Formula & Symmetry & Method & Remark & Result \\
\hline
PdCoO$_{2}$/Si (100) contact, with Ir segregation & - & ML-r2SCAN with HSE06 band edges & this method failed a lab check & electron barrier height 0.40 eV \\
TlIn2Sn3Ge2Pb4 & Cmcm & ML-r2SCAN & - & formation energy 0.08 eV atom⁻¹ \\
Sr3PtTi2O9 & P-1 & ML-r2SCAN & - & formation energy -2.88 eV atom⁻¹ \\
Ca1 Pd6 Rh4 & I$\bar{4}$2m & ML-r2SCAN & - & Drude plasma energy ħΩ_p 3.56 eV \\
Ag$_{3}$In/AlN (0001) contact & - & ML-r2SCAN with HSE06 band edges & this method failed a lab check & electron barrier height 2.10 eV \\
a-Co-Zr-Fe (39 at.% Zr and 14 at.% Fe, balance Co) & - & ML-r2SCAN & a learned potential made the glass; the modulus is about 15% above a fully relaxed glass's & elastic modulus (E) 105 GPa \\
Hg1 In6 Mg3 O20 Sn3 & C2/m & ML-r2SCAN+rVV10 & - & predicted band gap E$_{g}$ 0.69 eV \\
Ag1 Au2 Bi3 Ca1 Sr2 & P4/nmm & ML-r2SCAN & - & electrical resistivity at 300 K 42.3 μΩ cm \\
R-3m As(0001) on Pnma BeAl2O4(100), fit 2 & - & ML-r2SCAN+rVV10 with HSE06 band edges & this method failed a lab check & electron barrier height 5.24 eV \\
CaY6Ag8Se9 & R3 & ML-r2SCAN & - & Drude plasma energy ħΩ_p 2.35 eV \\
Ba13 Hf12 La2 O15 & I4mm & ML-r2SCAN & - & formation energy -2.14 eV atom⁻¹ \\
KScNi & P4/nmm & ML-r2SCAN & - & electrical resistivity at 300 K 31.8 μΩ cm \\